Estimated by a model fitted to DFT

According to ML-r²SCAN+rVV10, tetragonal SrZnF4 (101) on top of tetragonal TmOI (001) has a work of separation W_sep of 0.26 J/m².

According to ML-r²SCAN+rVV10, cubic Nb3Te (111) on top of hexagonal Li3N (11-20) (remark: this method failed a lab check: work of separation) has a work of separation W_sep of 2.79 J/m².

At the ML-r²SCAN+rVV10 level, Pnma PdSi(111) on P63/mmc Ru(10-10) shows a work of separation W_sep of 4.58 J/m².

At the ML-r²SCAN+rVV10 level, cubic SnF3 (100) on top of tetragonal PbBrF (001) shows a work of separation W_sep of 0.32 J/m².

According to ML-r²SCAN+rVV10, tetragonal Cr5B3 (001) on top of monoclinic XeF4 (10-2) (remark: this method failed a lab check: work of separation) has a work of separation W_sep of 5.99 J/m².

According to ML-r²SCAN+rVV10, the interface between Zr (0001) and WB (112) (remark: this method has passed no lab check, and failed one on pairs that react) has a work of separation W_sep of 4.57 J/m².

At the ML-r²SCAN+rVV10 level, cubic Fe4N (110) on top of TiSi2 (021) (Cmcm) shows a work of separation W_sep of 3.9 J/m².

At the ML-r²SCAN+rVV10 level, orthorhombic Cu3Sn (100) on top of hexagonal YGa2 (0001) shows a work of separation W_sep of 2.49 J/m².

At the ML-r²SCAN+rVV10 level, cubic MgAu (100) on top of tetragonal ZnGa2S4 (100) (remark: this method failed a lab check: work of separation) shows a work of separation W_sep of 1.18 J/m².

According to ML-r²SCAN+rVV10, I4/mmm MoSi2(101) on Pnma PdGe(011) has a work of separation W_sep of 2.28 J/m².

At the ML-r²SCAN+rVV10 level, cubic InSb (110) on top of rhombohedral NaHoS2 (10-14) shows a work of separation W_sep of 0.4 J/m².

At the ML-r²SCAN+rVV10 level, P63/mmc Mg(0001) on P63/m Nb3S4(10-10) shows a work of separation W_sep of 1.23 J/m².

At the ML-r²SCAN+rVV10 level, the interface between Cu (001) and RhSi (001) (remark: this method has passed no lab check, and failed one on pairs that react) shows a work of separation W_sep of 2.86 J/m².

At the ML-r²SCAN+rVV10 level, orthorhombic YGe3 (010) on top of tetragonal CuInSe2 (101) (remark: this method failed a lab check: work of separation) shows a work of separation W_sep of 1.82 J/m².

According to ML-r²SCAN+rVV10, R-3m Ba3Nb2O8(0001) on Pm-3m KMnF3(111) has a work of separation W_sep of 0.73 J/m².

According to ML-r²SCAN+rVV10, Fm-3m Ni(111) on Pm-3m ThRh3(100) has a work of separation W_sep of 4.2 J/m².

At the ML-r²SCAN+rVV10 level, Pnma MoO3(100) on Fm-3m Rb2S(110) shows a work of separation W_sep of 0.58 J/m².

According to ML-r²SCAN+rVV10, the interface between TiN (001) and Al-terminated LiAlO2 (101) (remark: this method failed a lab check: a work of adhesion's change between two substrates) has a work of separation W_sep of 1.24 J/m².

At the ML-r²SCAN+rVV10 level, I41/amd WB(001) on Fm-3m Cu(100) shows a work of separation W_sep of 3.95 J/m².

According to ML-r²SCAN+rVV10, rhombohedral LaCuO2 (01-12) on top of orthorhombic Bi2O2S (110) has a work of separation W_sep of 0.96 J/m².

At the ML-r²SCAN+rVV10 level, P6/mmm YCu5(0001) on P-3m1 CaZn2As2(0001) (remark: this method failed a lab check: work of separation) shows a work of separation W_sep of 1.77 J/m².

According to ML-r²SCAN+rVV10, cubic BaZrO3 (110) on top of tetragonal LaOCl (001) has a work of separation W_sep of 0.56 J/m².

At the ML-r²SCAN+rVV10 level, rhombohedral YI3 (0001) on top of hexagonal Na3As (0001) shows a work of separation W_sep of 0.2 J/m².

At the ML-r²SCAN+rVV10 level, cubic TiW (110) [bcc (110)] on top of cubic ZrW2 (110) shows a work of separation W_sep of 4.85 J/m².

According to ML-r²SCAN+rVV10, cubic Cs (100) on top of tetragonal In (110) has a work of separation W_sep of 0.82 J/m².

According to ML-r²SCAN+rVV10, orthorhombic ScAlO3 (100) on top of orthorhombic BaTiO3 (010) has a work of separation W_sep of 1.6 J/m².

At the ML-r²SCAN+rVV10 level, cubic Nb (110) on top of cubic Li2Se (111) (remark: this method failed a lab check: work of separation) shows a work of separation W_sep of 0.71 J/m².

At the ML-r²SCAN+rVV10 level, Fm-3m TaC(100) on F-43m ThNiSn(110) (remark: this method failed a lab check: work of separation) shows a work of separation W_sep of 1.99 J/m².

According to ML-r²SCAN+rVV10, cubic Nb3Ge (100) on top of cubic NaF (100) (remark: this method failed a lab check: work of separation) has a work of separation W_sep of 0.64 J/m².

According to ML-r²SCAN+rVV10, the interface between CoAl (110) and Ti5Si3 (10−10) (remark: this method has passed no lab check, and failed one on pairs that react) has a work of separation W_sep of 4.09 J/m².

According to ML-r²SCAN+rVV10, monoclinic NbAs2 (20-1) on top of trigonal MgAl2C2 (0001) (remark: this method failed a lab check: work of separation) has a work of separation W_sep of 1.26 J/m².

At the ML-r²SCAN+rVV10 level, orthorhombic Bi2SiO5 (100) on top of orthorhombic RbO (011) shows a work of separation W_sep of 0.36 J/m².